Surrogate-model predictions

1. orthorhombic W₂C(101)/tetragonal NbIr(110): estimated r²SCAN+rVV10 work of separation W_sep 5.25 J/m²
2. hexagonal WC(112̄0)/cubic Pd(100): estimated r²SCAN+rVV10 work of separation W_sep 5.01 J/m²
3. hexagonal YCo₅(101̄0)/HfO₂(010) [Pbca]: estimated r²SCAN+rVV10 (remark: this method failed a lab check: work of separation) work of separation W_sep 1.76 J/m²
4. P6/mmm YbSi2(10-11) on P-6m2 TaN(11-20): estimated r²SCAN+rVV10 work of separation W_sep 2.6 J/m²
5. monoclinic Pb₂O₃(101̄)/cubic InP(100): estimated r²SCAN+rVV10 work of separation W_sep 2.01 J/m²
6. cubic Li₃Sb(110)/rhombohedral RbLaSe₂(101̄4): estimated r²SCAN+rVV10 work of separation W_sep 0.74 J/m²
7. Pm-3n Nb3Ge(111) on P4/nmm CuMnAs(100): estimated r²SCAN+rVV10 work of separation W_sep 3.16 J/m²
8. cubic Co₂FeSi(110)/cubic NiSi₂(110): estimated r²SCAN+rVV10 work of separation W_sep 3.62 J/m²
9. hexagonal Co(101̄0)/hexagonal Tc(0001): estimated r²SCAN+rVV10 work of separation W_sep 4.71 J/m²
10. cubic ScRh₃(100)/hexagonal Os(0001): estimated r²SCAN+rVV10 work of separation W_sep 5.2 J/m²
11. Fe(110) on TiSi2(010) (C49 structure): estimated r²SCAN+rVV10 (remark: this method has passed no lab check, and failed one on pairs that react) work of separation W_sep 3.93 J/m²
12. tetragonal Ir₃Si(101)/cubic LuIr₂(111): estimated r²SCAN+rVV10 work of separation W_sep 4.88 J/m²
13. tetragonal Tb₂O₂Te(103)/tetragonal InGaAs₂(112) [zincblende (110)]: estimated r²SCAN+rVV10 work of separation W_sep 0.72 J/m²
14. Fd-3m YPt2(111) on Pm-3m PrHg(111): estimated r²SCAN+rVV10 work of separation W_sep 3.23 J/m²
15. hexagonal Tb(101̄1)/hexagonal Zr(101̄0): estimated r²SCAN+rVV10 work of separation W_sep 2.59 J/m²
16. cubic TmMg(100)/cubic PbTe(100): estimated r²SCAN+rVV10 (remark: this method failed a lab check: work of separation) work of separation W_sep 1.85 J/m²
17. NiAl(110) in contact with WC-terminated W₂C(110): estimated r²SCAN+rVV10 (remark: this method has passed no lab check, and failed one on pairs that react) work of separation W_sep 3.3 J/m²
18. orthorhombic NiGe(101)/trigonal PtTe₂(0001): estimated r²SCAN+rVV10 work of separation W_sep 1.35 J/m²
19. rhombohedral NiS(022̄1)/cubic Mo₃Si(110): estimated r²SCAN+rVV10 work of separation W_sep 3.64 J/m²
20. tetragonal ZnAl₂Te₄(100)/cubic InAs(100): estimated r²SCAN+rVV10 work of separation W_sep 0.9 J/m²
21. Pt(001) in contact with WB(110): estimated r²SCAN+rVV10 (remark: this method has passed no lab check, and failed one on pairs that react) work of separation W_sep 4.39 J/m²
22. monoclinic Cu₆Sn₅(001)/cubic LiCl(100): estimated r²SCAN+rVV10 (remark: this method failed a lab check: work of separation) work of separation W_sep 0.37 J/m²
23. cubic HfIr₃(100)/orthorhombic Ti₆Ge₅(010): estimated r²SCAN+rVV10 work of separation W_sep 4.9 J/m²
24. Pm-3m KZnF3(110) on P-3m1 CaI2(0001): estimated r²SCAN+rVV10 work of separation W_sep 0.22 J/m²
25. hexagonal Ti₃Al(0001)/cubic GaAs(110): estimated r²SCAN+rVV10 (remark: this method failed a lab check: work of separation) work of separation W_sep 2.41 J/m²
26. Cd(0001) in contact with Bi₂O₃(1̄01): estimated r²SCAN+rVV10 (remark: this method failed a lab check: a work of adhesion's change between two substrates) work of separation W_sep 0.57 J/m²
27. cubic ScAl₃(111)/cubic BaMoO₃(111): estimated r²SCAN+rVV10 work of separation W_sep 3.31 J/m²
28. Cmce CoGe2(110) on P4/nmm LaOBr(001): estimated r²SCAN+rVV10 (remark: this method failed a lab check: work of separation) work of separation W_sep 0.38 J/m²
29. W(110) in contact with HfSi₂(111): estimated r²SCAN+rVV10 (remark: this method has passed no lab check, and failed one on pairs that react) work of separation W_sep 4.37 J/m²
30. C2/m Nb6C5(110) on P63/mmc MnSb(10-10): estimated r²SCAN+rVV10 work of separation W_sep 2.32 J/m²
31. hexagonal ZnO(112̄0)/cubic C(110): estimated r²SCAN+rVV10 work of separation W_sep 1.6 J/m²
32. P4/mbm Mo3B2(100) on P6/mmm Li3N(10-10): estimated r²SCAN+rVV10 (remark: this method failed a lab check: work of separation) work of separation W_sep 2.82 J/m²